Crystal, Symmetry, Case, Method, Result
SrLa2MgN(001), P4/mmm, -, an ML model of the study of adsorption in HSE06+D4 (starting from r²SCAN's structures), adsorption energy of H by HSE06+D4 -0.87 eV
Ga2SbP(110), I-42d, -, an ML model of the study of adsorption in HSE06+D4 (starting from r²SCAN's structures), adsorption energy of O by HSE06+D4 0.58 eV
Sc2HfN3(010), C2/c, -, an ML model of the study of adsorption in HSE06+D4 (starting from r²SCAN's structures), adsorption energy of CO by HSE06+D4 -1.01 eV
GaRuGe(101), Pnma, -, ML-RPBE, adsorption energy of OOH by RPBE 3.17 eV
YPd5Ga(100), I4/mmm, -, ML-RPBE, adsorption energy of H by RPBE -0.46 eV
Mn3GaC2(10-10), P6_3/mmc, -, an ML model of the study of adsorption in HSE06 (starting from r²SCAN+rVV10's structures), adsorption energy of CO by HSE06 -1.12 eV
chalcopyrite BeSnP2(110), -, -, an ML model of the study of adsorption in HSE06+D4 (starting from r²SCAN+rVV10's structures), adsorption energy of H by HSE06+D4 -0.72 eV
LaNiAl3, I4mm, (110) surface, an ML model of the study of adsorption in HSE06 (starting from r²SCAN+rVV10's structures), adsorption energy of CO by HSE06 -1.79 eV
U2NbN2(010), C2/m, -, ML-RPBE, adsorption energy of C by RPBE 1.13 eV
CsZnP3O9(01-12), R3, -, an ML model of the study of adsorption in HSE06 (starting from r²SCAN's structures), adsorption energy of F by HSE06 1.55 eV
YAu2ZnAl(211), I-4m2, -, an ML model of the study of adsorption in HSE06 (starting from r²SCAN's structures), adsorption energy of H by HSE06 -0.40 eV
Mg2CdZn2Te5(1110), I-4m2, -, an ML model of the study of adsorption in HSE06+D4 (starting from r²SCAN+rVV10's structures), adsorption energy of S by HSE06+D4 0.18 eV
Ga3AsF6(0001), R-3c, -, an ML model of the study of adsorption in HSE06 (starting from r²SCAN's structures), adsorption energy of CO by HSE06 -0.15 eV
Cr3Co3C(100), Fd-3m, -, "ML-BEEF-vdW, on RPBE's structures", adsorption energy of O by BEEF-vdW -1.56 eV
ScHf2N3(015), Immm, -, ML-RPBE, adsorption energy of CO by RPBE -0.78 eV
CaLaMg6(010), Amm2, -, ML-r²SCAN, adsorption energy of H by r2SCAN -0.71 eV
Ca2Y3Rh25(110), Cmce, -, ML-r²SCAN, adsorption energy of O by r2SCAN -1.08 eV
Fr2NbSeH5(100), I4mm, -, an ML model of the study of adsorption in HSE06 (starting from r²SCAN+rVV10's structures), adsorption energy of H by HSE06 0.37 eV
DyMn2Ge2B(102), I-42m, -, ML-RPBE, adsorption energy of H by RPBE -0.37 eV
Sr3Pt2Cu(101), Pnma, -, ML-RPBE, adsorption energy of N by RPBE 0.69 eV
SnW2Se6(11-22), P312, -, ML-RPBE, adsorption energy of S by RPBE -0.14 eV
HgCd2ZnTe4(001), P-4m2, -, an ML model of the study of adsorption in HSE06 (starting from r²SCAN+rVV10's structures), adsorption energy of O by HSE06 2.29 eV
HfZr3C4(100), Pm-3m, -, ML-r²SCAN, adsorption energy of H by r2SCAN -0.67 eV
Nd4LaTbTa2N8(20-1), C2, -, ML-r²SCAN, adsorption energy of H2O by r2SCAN -1.01 eV
Ge3P4(100), P-43m, -, ML-RPBE, adsorption energy of OH by RPBE 0.01 eV
Th3C4As(010), I222, -, an ML model of the study of adsorption in HSE06 (starting from r²SCAN's structures), adsorption energy of CO by HSE06 -1.42 eV
Zr6NbIn, Pm-3, (211) surface, ML-RPBE, adsorption energy of H by RPBE -0.98 eV
Rb3Sr10Cu2Nb15O50(001), P2/m, -, ML-r²SCAN, adsorption energy of O by r2SCAN 2.87 eV
Ca2Mg2BeCdP4, P21/m, (001) surface, ML-r²SCAN, adsorption energy of H by r2SCAN 0.62 eV
BaScNi(010), Cmcm, -, ML-RPBE, adsorption energy of H by RPBE -0.52 eV
Tm8Ge5As15Ru12(102), Fddd, -, ML-RPBE, adsorption energy of N by RPBE 0.00 eV
Y2VGa2Pt3Rh, P-1, (001) surface, ML-RPBE, adsorption energy of CO by RPBE -1.37 eV